* Pt4Cu (C2/m), (110) surface: ML-r2SCAN work function Φ 5.33 eV
* cubic BaSnO3(110) covered by tetragonal Zr3GeO8(001): ML-r²SCAN+rVV10 with HSE06 band edges VBM of Zr3GeO8 relative to BaSnO3 -0.09 eV
* B1 C1 Ce1 Mn1 (P4/nmm, no. 129): ML-r2SCAN estimated energy gap 0.00 eV
* C7H14O2Br2 (P1, no. 1): ML-r²SCAN+rVV10 mh 8.2 m_0
* Hg0.375Zn0.625S0.625Se0.375/Al0.8125Ga0.1875As0.3125P0.6875 on In0.25Ga0.75As(001): ML-HSE06 + SOC (remark: this method failed a lab check) VBM of Hg0.375Zn0.625S0.625Se0.375 relative to Al0.8125Ga0.1875As0.3125P0.6875 -0.34 eV
* intermetallic Sc3Pd5 (Cmcm, no. 63): ML-r2SCAN estimated energy gap 0.00 eV
* C8H5BrO3 (P2_1/c, no. 14), point defect Vac_O: ML-DD-RSH-CAM (remark: further charges may be stable) (0/+) defect level above the top of the valence band 0.91 eV
* cubic CaSe(100) covered by rutile CoF2(101): ML-r²SCAN+rVV10 with HSE06 band edges VBM of CoF2 relative to CaSe -1.84 eV
* crystalline BaTl on amorphous Al2O3 with 2 O/nm² between them: ML-r2SCAN (remark: a learned potential made the glass) W_sep (unrelaxed) 2.19 J m⁻²
* Ge5 La4 Si2 (P2/m, no. 10): ML-r2SCAN G 41.2 GPa
* Ga4 Ge4 Hf3 Ti4 V2 W3 (R-3m, no. 166): ML-r2SCAN unscreened plasma frequency 2.00 eV
* Ba2 H4 O1 (P2_1/m, no. 11), point defect N_O: ML-r²SCAN with HSE06 band edges (remark: further charges may be stable) (−/0) defect level above the top of the valence band 2.38 eV
* GaBi3 (R-3m): ML-r²SCAN+rVV10 B0 45.6 GPa
* Rb2SrPa2O7 (I4/mmm): ML-r2SCAN estimated energy gap 3.49 eV
* GaP0.875Sb0.125/GaAs0.8125P0.1875 on In0.625Al0.375As(001): ML-HSE06 + SOC (remark: this method failed a lab check) CBM of GaAs0.8125P0.1875 relative to GaP0.875Sb0.125 -0.06 eV
* non-crystalline Si0.53Al0.47O1.489N0.184: ML-r2SCAN (remark: a learned potential made the glass) form. energy -2.75 eV atom⁻¹